Neural-network predictions for possibly hypothetical materials.

ML-r2SCAN+U and HSE06 gives Ca₂SnTiO₆ (P2₁/c) a static relative permittivity of 28.8. ML-r2SCAN+rVV10 gives the Ru(0001)/1L SnS contact an unrelaxed work of adhesion of 2.34 J/m². ML-r2SCAN+U predicts that Co₂Ru₂O₇ (Fd-3m) has a bulk modulus B of 200 GPa. ML-r2SCAN+rVV10 predicts that α-Ta(100)/chalcopyrite CuBS₂(103) (remark: this method failed a lab check) has a separation work of 3.13 J/m². ML-DFT-r2SCAN gives Yb₂Au (Pnma) a bulk modulus B of 45.7 GPa. ML-DFT-r2SCAN predicts that Sr₃Hf₃TaN₈ (R-3m) has a plasma energy ħω_p of 2.26 eV. ML-r2SCAN+rVV10 predicts that ErScBr6 (C2) (at 300 K) has an isotope-pure lattice thermal conductivity (LTC) of 0.81 W/mK. ML-DFT-HSE06 predicts that V4SnGeMo4O20 (P2) has an optical dielectric constant of 6.52. ML-r2SCAN with HSE06 band edges predicts that MgIr2 on 4H-SiC(000-1) (remark: this method failed a lab check) has an n-type Schottky barrier height of 1.03 eV. ML-DFT-r2SCAN predicts that the Cu₁₆GaB₁₅Se₃₂(101) surface (I-4) has a surface energy γ of 0.39 J/m². ML-DFT-r2SCAN predicts that MoRe/amorphous ZrO₂ (remark: a learned potential made the glass) has an unrelaxed W_sep of 3.01 J/m². ML-r2SCAN+rVV10 gives tetragonal GeO₂(100)/C-type Ho₂O₃(110) (remark: this method failed a lab check) a separation work of 1.06 J/m². ML-r2SCAN with HSE06 band edges gives a TaRh₃ contact on β-Ga₂O₃(001) (remark: this method failed a lab check) an n-type Schottky barrier height of 0.52 eV. ML-DFT-HSE06 predicts that K at the Ba position (KBa) in BaSi₇N₁₀ (Pc) (remark: further charges may be stable) has a (−/0) charge transition level above the VBM of 0.71 eV. ML-r2SCAN+rVV10 gives BL SnTeSe₄ (remark: this method failed a lab check) an interfacial work of separation of 0.271 J/m². ML-DFT-HSE06 gives YBi7Si8O28 (C2) a static relative permittivity of 19.0. ML-DFT-r2SCAN gives V3(TaO4)2·2H2O (C2/c) a CBM effective mass of 4.2 m₀. ML-DFT-r2SCAN predicts that Ti₂Ba (Pmc2₁) has a shear modulus of 13.1 GPa. ML-DFT-r2SCAN predicts that Au and Ge on each other's sites in AuGe₃Te₄ (Imm2) (charge: 0) has a formation energy of a close antisite pair of 0.02 eV. ML-DFT-r2SCAN predicts that Zn2PN3 (Cc) has an optical dielectric constant of 5.14. ML-r2SCAN+rVV10 predicts that the (010) surface plane of potassium oxopentachloromolybdate(V) (K₂MoOCl₅) (Pnma) (from the bulk band edges) has a valence band maximum below the vacuum level of 6.19 eV. ML-r2SCAN+rVV10 predicts that orthorhombic SrV₂O₆(001)/triclinic Ca₂V₂O₇(001) (remark: this method failed a lab check) has a separation work of 0.98 J/m². ML-DFT-r2SCAN predicts that the (100) surface plane of rubidium metavanadate (RbVO₃) (Pbcm) has a valence band maximum below the vacuum level of 6.14 eV. ML-DFT-r2SCAN predicts that the (100) surface of Sc8C4N (C2/m) has an electron work function of 3.55 eV. ML-r2SCAN with HSE06 band edges gives Ti at the Sr position (TiSr) in delta-strontium metasilicate (remark: further charges may be stable) a (0/+) charge transition level above the VBM of 4.22 eV. ML-DFT-HSE06 gives Ca₂FeScO₅ (Pmc2₁) an estimated energy band gap of 3.77 eV. ML-DFT-HSE06 gives Ca7SBr12 (R-3) an estimated energy band gap of 5.44 eV. ML-r2SCAN+rVV10 predicts that cubic BeSe(110)/orthorhombic SrBi₂Ta₂O₉(100) (remark: this method failed a lab check) has a separation work of 1.31 J/m². ML-r2SCAN+U predicts that Gd and Ti on each other's sites in GdBiTi2O7 (P21) (charge: 0) has a formation energy of a close antisite pair of 1.88 eV. ML-r2SCAN+rVV10 gives ScTi₄NbVGaO₁₆ (C2/c) a formation energy of -3.10 eV atom⁻¹. ML-r2SCAN+U and HSE06 predicts that Li₂Mn₃Si₃O₁₀ (C2/c) has a static relative permittivity of 8.2. ML-r2SCAN+rVV10 predicts that BL AsSeO₄(OH) (remark: this method failed a lab check) has an interfacial work of separation of 0.295 J/m².